Properties predicted by machine learning for materials that may not exist (not first-principles results):

When Bi2Hg3Se2Br8 [C2/m] is calculated with ML-r²SCAN+rVV10 (remark: without LO-TO splitting), the highest zone-center phonon is 227 cm⁻¹.

When Na2Ag3ReO6 [C2/m] is calculated with ML-DFT-HSE06 (remark: without LO-TO splitting), the highest zone-center phonon is 795 cm⁻¹.

We ran ML-r²SCAN+rVV10 on Cs3PdH5 [P4/mbm] (remark: without LO-TO splitting) and found that its highest zone-center phonon is 1857 cm⁻¹.

We ran ML-r²SCAN+rVV10 on W(BO3)2 [C2/m] (remark: without LO-TO splitting) and found that its highest zone-center phonon is 1403 cm⁻¹.

When MnBaF4 [P-1] is calculated with ML-r²SCAN+U (remark: without LO-TO splitting), the highest zone-center phonon is 439 cm⁻¹.

We ran ML-DFT-r2SCAN on K3FeMo2O9 [Cmcm] (remark: without LO-TO splitting) and found that its highest zone-center phonon is 955 cm⁻¹.

We ran ML-r²SCAN+U on NaYSe3O8 [P3m1] (remark: without LO-TO splitting) and found that its highest zone-center phonon is 901 cm⁻¹.

When GaSnSe [P-3m1] is calculated with ML-r²SCAN+rVV10 (remark: without LO-TO splitting), the highest zone-center phonon is 260 cm⁻¹.

We ran ML-DFT-r2SCAN on Sc2IrSi2 [C2/m] (remark: without LO-TO splitting) and found that its highest zone-center phonon is 420 cm⁻¹.

When MoSeBr3 [C2/c] is calculated with ML-r²SCAN+U+rVV10 (remark: without LO-TO splitting), the highest zone-center phonon is 297 cm⁻¹.

We ran ML-r²SCAN+rVV10 on Sr4As2O [I4mm] (remark: without LO-TO splitting) and found that its highest zone-center phonon is 355 cm⁻¹.

When Mn3CdO4 [R-3m] is calculated with ML-DFT-r2SCAN (remark: without LO-TO splitting), the highest zone-center phonon is 494 cm⁻¹.

When Na6SnSe4 [P6_3mc] is calculated with ML-r²SCAN+rVV10 (remark: without LO-TO splitting), the highest zone-center phonon is 223 cm⁻¹.

We ran ML-r²SCAN0 on NaHgP [P-62m] (remark: without LO-TO splitting) and found that its highest zone-center phonon is 297 cm⁻¹.

We ran ML-r²SCAN+D4 on Bi3AsP2S9 [P4mm] (remark: without LO-TO splitting) and found that its highest zone-center phonon is 576 cm⁻¹.

We ran ML-r²SCAN+rVV10 on NiGeTe3 [R-3] (remark: without LO-TO splitting) and found that its highest zone-center phonon is 260 cm⁻¹.

When Cs2PaF7 [C2/c] is calculated with ML-r²SCAN+U (remark: without LO-TO splitting), the highest zone-center phonon is 534 cm⁻¹.

We ran ML-r²SCAN+rVV10 on SrCaHgAs2 [Cmc2_1] (remark: without LO-TO splitting) and found that its highest zone-center phonon is 232 cm⁻¹.

When C4H17B11 [P2_1/m] is calculated with ML-r²SCAN+rVV10 (remark: without LO-TO splitting), the highest zone-center phonon is 2970 cm⁻¹.

When LaAg(CO3)2 [C2/c] is calculated with ML-r²SCAN+U (remark: without LO-TO splitting), the highest zone-center phonon is 1530 cm⁻¹.

We ran ML-r²SCAN+U on MgCo2(AsO4)2 [P-1] (remark: without LO-TO splitting) and found that its highest zone-center phonon is 887 cm⁻¹.

When SrLaCuS3 [Pnma] is calculated with ML-DFT-r2SCAN (remark: without LO-TO splitting), the highest zone-center phonon is 298 cm⁻¹.

We ran ML-DFT-r2SCAN on Rb4SiO4 [C2/c] (remark: without LO-TO splitting) and found that its highest zone-center phonon is 885 cm⁻¹.

When CsLiSe [P4/nmm] is calculated with ML-r²SCAN+rVV10 (remark: without LO-TO splitting), the highest zone-center phonon is 342 cm⁻¹.

When double perovskite Ba2ScOsO6 is calculated with ML-DFT-r2SCAN (remark: without LO-TO splitting), the highest zone-center phonon is 778 cm⁻¹.

When SrUNiP4O14 [P1] is calculated with ML-r²SCAN+U (remark: without LO-TO splitting), the highest zone-center phonon is 1229 cm⁻¹.

When Mo9O23F8 [Cm] is calculated with ML-r²SCAN+U (remark: without LO-TO splitting), the highest zone-center phonon is 1053 cm⁻¹.

We ran ML-r²SCAN+U+rVV10 on NiS2O7 [P21] (remark: without LO-TO splitting) and found that its highest zone-center phonon is 1346 cm⁻¹.

When Zr9La2 [I4_1/amd] is calculated with ML-DFT-r2SCAN (remark: without LO-TO splitting), the highest zone-center phonon is 183 cm⁻¹.

When KSrAuO3 [C2/m] is calculated with ML-DFT-r2SCAN (remark: without LO-TO splitting), the highest zone-center phonon is 608 cm⁻¹.

When Ba7Cr4O19 [C2/m] is calculated with ML-DFT-r2SCAN (remark: without LO-TO splitting), the highest zone-center phonon is 940 cm⁻¹.

We ran ML-DFT-r2SCAN on FePb2 [I4/mcm] (remark: without LO-TO splitting) and found that its highest zone-center phonon is 195 cm⁻¹.